Estimates, from a fitted model

Columns: ML-estimated E_g [eV]; ML-estimated Debye temperature Θ_D [K]; ML-estimated enthalpy of formation ΔH_f [eV/atom]
Ag3 C6 Cs1 Hg1 N6 is 4.21 140 0.29
LaVS4 is 1.59 260 -1.50
K$_{0.95}$Cs$_{0.05}$F is 10.37 310 -2.94
CdGe$_{0.95}$Sn$_{0.05}$P$_2$ is 1.71 340 -0.17
Br1 Pb1 S2 Sb1 is 1.77 170 -0.55
C1 Hg1 S2 is 2.70 140 0.09
Cs$_{1.92}$Hg$_{0.08}$MgSn$_3$Se$_8$ is 1.93 150 -0.84
La$_{0.2}$Bi$_{1.8}$S$_3$ is 1.04 210 -0.51
Cs4 La6 O17 Se3 is 4.35 260 -2.64
Sr3PAs is 1.35 260 -1.24
CuC$_{0.99}$O$_{0.99}$N$_{0.99}$I$_{0.01}$ is 3.99 210 -0.30
Tl$_2$Mn$_2$S$_{3.92}$O$_{3.08}$ is 1.88 210 -0.94
TbCrTeO6 [P-31c] is 2.80 480 -2.39
Zn$_{0.48}$Cd$_{2.52}$P$_2$ is 0.80 230 -0.23
Al$_{0.5}$Dy$_3$Si$_{0.4}$Ge$_{0.6}$S$_7$ is 2.58 300 -1.80
Cl6 Cs3 Dy1 is 6.59 140 -2.47
tetragonal AgAl$_{0.61}$Ga$_{0.39}$Te$_2$ [I$\bar{4}$2d, #122] is 1.75 180 -0.39
K1 La1 S4 Si1 is 3.86 240 -1.71
SePb2O is 0.76 160 -0.80
rhombohedral Ce1 S2 Tl1 [R$\bar{3}$m, #166] is 1.90 200 -1.70
orthorhombic ordered Al$_{0.5}$Ga$_{0.5}$Sn$_{0.5}$Ge$_{0.5}$S$_3$ [Fdd2, #43] is 2.20 250 -0.76
cubic Ga$_{0.44}$Al$_{0.56}$P [F$\bar{4}$3m, #216] is 2.39 480 -0.68
Bi2 Dy8 S15 is 1.60 260 -1.87
KYZn$_{0.85}$Hg$_{0.15}$Se$_3$ is 2.45 210 -1.57